Machine-learning estimates for real and hypothetical materials (not calculations):

Q: What does ML-r2SCAN with HSE06 band edges give for an americium antisite on the iridium site (Am_Ir) in tetragonal IrAmO₃ [P4mm] (in the growth environment that most promotes this defect) (remark: further charges may be stable)?
A: The energy of defect formation with the Fermi level at the gap centre is 1.48 eV.

Task: estimate the ML-r2SCAN+rVV10 with HSE06 band edges result for chlorine on the sulfur site (Cl_S) in monoclinic ordered Hg₀.₇₅Zn₀.₂₅S [Pc] (in the growth environment that most promotes this defect) (remark: further charges may be stable).
Answer: energy of defect formation with the Fermi level at the gap centre -0.09 eV

Task: estimate the ML-r2SCAN with HSE06 band edges result for Te on N's site in La4Nb3VZn8N16 [P2/m] (in the growth that favours it most) (remark: further charges may be stable).
Answer: energy of defect formation with the Fermi level at the gap centre 2.63 eV

Q: What does ML-r2SCAN+rVV10 with HSE06 band edges give for N on Se's site in CsAsSe2 [Pbca] (in the growth that favours it most) (remark: further charges may be stable)?
A: The energy of defect formation with the Fermi level at the gap centre is 2.67 eV.

Q: What does an ML model of the study of a defect (r2SCAN, against HSE06's band edges) give for interstitial hydrogen (Hᵢ) in tetragonal dysprosium orthoniobate [I4₁/a] (remark: further charges may be stable)?
A: The defect formation energy at mid-gap under the most favorable growth conditions is 0.96 eV.

Task: estimate the ML-r2SCAN with HSE06 band edges result for Zr on Tm's site in RbTmO2 [R-3m] (in the growth that favours it most) (remark: further charges may be stable).
Answer: energy of defect formation with the Fermi level at the gap centre -0.78 eV

Q: What does ML-r2SCAN with HSE06 band edges give for molybdenum on the vanadium site (Mo_V) in orthorhombic yttrium vanadate [Cmcm] (in the growth environment that most promotes this defect) (remark: further charges may be stable)?
A: The energy of defect formation with the Fermi level at the gap centre is -0.74 eV.

Q: What does ML-r2SCAN with HSE06 band edges give for a calcium antisite on the lithium site (Ca_Li) in trigonal Li₂CaS₂ [P-3m1] (in the growth environment that most promotes this defect) (remark: further charges may be stable)?
A: The energy of defect formation with the Fermi level at the gap centre is 0.14 eV.

Task: estimate the ML model of the study of a defect (r2SCAN, against HSE06's band edges, with one trapped carrier's self-interaction removed) result for Te on S's site in MgBe2S3 [Cc] (remark: further charges may be stable).
Answer: defect formation energy at mid-gap under the most favorable growth conditions 0.60 eV

Task: estimate the ML-r2SCAN with HSE06 band edges result for interstitial O in Sr4Ca2Si3Ge6O24 [Cc] (in the growth that favours it most) (remark: further charges may be stable).
Answer: energy of defect formation with the Fermi level at the gap centre 2.41 eV

Task: estimate the ML-r2SCAN with HSE06 band edges result for chlorine on the sulfur site (Cl_S) in monoclinic Ag₂CdSnSe₂S₂ [C2] (in the growth environment that most promotes this defect) (remark: further charges may be stable).
Answer: energy of defect formation with the Fermi level at the gap centre 0.70 eV

Q: What does ML-r2SCAN with HSE06 band edges give for the sodium vacancy (V_Na) in triclinic ordered Cs₁.₂₅Na₀.₇₅MoO₄ [P1] (in the growth environment that most promotes this defect) (remark: further charges may be stable)?
A: The energy of defect formation with the Fermi level at the gap centre is 0.51 eV.

Task: estimate the ML-r2SCAN with HSE06 band edges result for the molybdenum vacancy (V_Mo) in orthorhombic Y₃MoN₅ [Pbcn] (in the growth environment that most promotes this defect) (remark: further charges may be stable).
Answer: energy of defect formation with the Fermi level at the gap centre 4.97 eV

Q: What does ML-r2SCAN+rVV10 with HSE06 band edges give for Se vacancy in MgSn2TeSe7 [Pmmm] (in the growth that favours it most) (remark: further charges may be stable)?
A: The energy of defect formation with the Fermi level at the gap centre is 0.69 eV.

Task: estimate the ML-r2SCAN+rVV10 with HSE06 band edges result for O vacancy in Sr3GeO [Pnma] (in the growth that favours it most) (remark: further charges may be stable).
Answer: energy of defect formation with the Fermi level at the gap centre 0.83 eV

Task: estimate the ML-r2SCAN with HSE06 band edges result for the antimony vacancy (V_Sb) in triclinic Sb₂MoO₈ [P1] (in the growth environment that most promotes this defect) (remark: further charges may be stable).
Answer: energy of defect formation with the Fermi level at the gap centre 6.83 eV

Q: What does ML-r2SCAN with HSE06 band edges give for interstitial magnesium (Mgᵢ) in triclinic Er₃Mo₄O₁₆F [P-1] (in the growth environment that most promotes this defect) (remark: further charges may be stable)?
A: The energy of defect formation with the Fermi level at the gap centre is -0.07 eV.

Task: estimate the ML-r2SCAN+rVV10 with HSE06 band edges result for antimony on the tellurium site (Sb_Te) in tetragonal ordered Ba₀.₅Ca₀.₅Te₂ [P4/nbm] (in the growth environment that most promotes this defect) (remark: further charges may be stable).
Answer: energy of defect formation with the Fermi level at the gap centre 1.14 eV

Task: estimate the ML model of the study of a defect (r2SCAN+rVV10, against HSE06's band edges, with one trapped carrier's self-interaction removed) result for terbium on the cadmium site (Tb_Cd) in orthorhombic ordered CdSe₀.₇₅S₀.₂₅ [Pmn2₁] (remark: further charges may be stable).
Answer: defect formation energy at mid-gap under the most favorable growth conditions 0.45 eV

Q: What does ML-r2SCAN with HSE06 band edges give for scandium on the barium site (Sc_Ba) in tetragonal Cu₂BaSnS₄ [I-4] (in the growth environment that most promotes this defect) (remark: further charges may be stable)?
A: The energy of defect formation with the Fermi level at the gap centre is 1.61 eV.

Task: estimate the ML model of the study of a defect (r2SCAN+rVV10, against HSE06's band edges) result for interstitial fluorine (Fᵢ) in tetragonal germanium(IV) selenide [I-42d] (remark: further charges may be stable).
Answer: defect formation energy at mid-gap under the most favorable growth conditions 0.88 eV

Q: What does ML-r2SCAN+rVV10 with HSE06 band edges give for oxygen on the tellurium site (O_Te) in monoclinic BTe₂ [P2₁/c] (in the growth environment that most promotes this defect) (remark: further charges may be stable)?
A: The energy of defect formation with the Fermi level at the gap centre is 2.19 eV.

Task: estimate the ML-r2SCAN with HSE06 band edges result for sulfur on the chlorine site (S_Cl) in monoclinic C₁₅H₁₃ClN₂O [P2₁] (in the growth environment that most promotes this defect) (remark: further charges may be stable).
Answer: energy of defect formation with the Fermi level at the gap centre 1.00 eV

Q: What does ML-r2SCAN with HSE06 band edges give for nitrogen on the sulfur site (N_S) in orthorhombic BaCu₆Ge₂S₈ [Pbcm] (in the growth environment that most promotes this defect) (remark: further charges may be stable)?
A: The energy of defect formation with the Fermi level at the gap centre is 2.06 eV.

Q: What does ML-r2SCAN with HSE06 band edges give for phosphorus on the nitrogen site (P_N) in tetragonal aluminium nitride [P4₂/mnm] (in the growth environment that most promotes this defect) (remark: further charges may be stable)?
A: The energy of defect formation with the Fermi level at the gap centre is 2.77 eV.

Q: What does ML-r2SCAN with HSE06 band edges give for fluorine on the sulfur site (F_S) in rhombohedral InSiS [R3m] (in the growth environment that most promotes this defect) (remark: further charges may be stable)?
A: The energy of defect formation with the Fermi level at the gap centre is 1.10 eV.

Task: estimate the ML-r2SCAN+rVV10 with HSE06 band edges result for Fe on Bi's site in Bi2TeS2 [R3m] (in the growth that favours it most) (remark: further charges may be stable).
Answer: energy of defect formation with the Fermi level at the gap centre 0.94 eV

Task: estimate the ML-r2SCAN+rVV10 with HSE06 band edges result for interstitial hydrogen (Hᵢ) in monoclinic ordered CuIn₀.₅Ga₀.₅TeSe [C2] (in the growth environment that most promotes this defect) (remark: further charges may be stable).
Answer: energy of defect formation with the Fermi level at the gap centre 1.82 eV

Q: What does an ML model of the study of a defect (r2SCAN+rVV10, against HSE06's band edges) give for As on Te's site in HgBeTe2 [I-42d] (remark: further charges may be stable)?
A: The defect formation energy at mid-gap under the most favorable growth conditions is 0.12 eV.

Task: estimate the ML-r2SCAN+rVV10 with HSE06 band edges result for Ga vacancy in CaGa2As2 [P21/c] (in the growth that favours it most) (remark: further charges may be stable).
Answer: energy of defect formation with the Fermi level at the gap centre 1.34 eV

Q: What does ML-r2SCAN with HSE06 band edges give for bromine on the oxygen site (Br_O) in monoclinic KNbOCl₄ [C2] (in the growth environment that most promotes this defect) (remark: further charges may be stable)?
A: The energy of defect formation with the Fermi level at the gap centre is 0.28 eV.

Task: estimate the ML-r2SCAN with HSE06 band edges result for silver on the zinc site (Ag_Zn) in tetragonal Ba₂ZnN₂ [I4/mmm] (in the growth environment that most promotes this defect) (remark: further charges may be stable).
Answer: energy of defect formation with the Fermi level at the gap centre 1.46 eV